compound, symmetry, method, result
Na7O2I3, I4/mmm, "ML-HSE06, on the structure from r2SCAN+U", optical permittivity ε_opt 3.11
Zn2CrTaO6, P2_1/c, ML-r2SCAN+U and HSE06, optical permittivity ε_opt 4.82
SrZrTeO6, P312, ML-r2SCAN and HSE06, optical permittivity ε_opt 3.25
HgBe2Te3, Fdd2, ML-r2SCAN and r2SCAN+rVV10, optical permittivity ε_opt 8.4
SrPBr, Cmce, ML-HSE06, optical permittivity ε_opt 5.00
Sr3Hf2O7, Ccce, ML-r2SCAN, r2SCAN electronic dielectric constant 3.88
BeSiN2, P3m1, ML-r2SCAN, optical permittivity ε_opt 4.57
Rb2Ti(PO4)2, P-3, ML-HSE06, optical permittivity ε_opt 2.71
HfMoO5, P4/nmm, ML-r2SCAN0, optical permittivity ε_opt 3.40
YbP5O14, C2/c, ML-r2SCAN, r2SCAN electronic dielectric constant 2.61
Mg2PN3, P4_2/mnm, ML-HSE06, optical permittivity ε_opt 3.82
ZnTiMoO6, Pbcn, ML-r2SCAN, r2SCAN electronic dielectric constant 5.81